# A fitted model's guesses for real and hypothetical materials

ML-r2SCAN gives a film of HfRh on AlP(001) a γ_int of 0.50 J m-2.